compound & symmetry & functional & static dielectric constant \\
\hline
monoclinic TlCuTe & P2₁/m & ML-r²SCAN and r²SCAN+rVV10 & 38.3 \\
hexagonal RbHfIO₆ & P6₃22 & ML-r2SCAN & 7.9 \\
La2RhGaO6 & C2/m & ML-r²SCAN+U & 21.5 \\
orthorhombic CsDyGeS₄ & P2₁2₁2₁ & ML-r²SCAN and r²SCAN+rVV10 & 9.1 \\
tetragonal BaCaMg₂F₈ & I4̄ & ML-r2SCAN & 11.3 \\
monoclinic Li₄TaVO₆ & C2/c & ML-r²SCAN+U and HSE06 & 22.1 \\
monoclinic Cu₂ZnGeSe₂S₂ & C2 & ML-r2SCAN & 12.0 \\
orthorhombic ZnAl₂SnP₄ & C222₁ & ML-r²SCANh & 10.5 \\
orthorhombic barium selenate & P2₁2₁2₁ & ML-HSE06 & 9.2 \\
Sr2CuGe2O7 & P-421m & ML-r²SCAN and HSE06 & 10.4 \\
orthorhombic RbNbGa₄W₂O₁₂ & Imm2 & ML-r²SCAN+U and HSE06 & 13.1 \\
triclinic Mg₃Al₂₃In₈BiP₄₄ & P1̄ & ML-r²SCAN and r²SCAN+rVV10 & 13.5 \\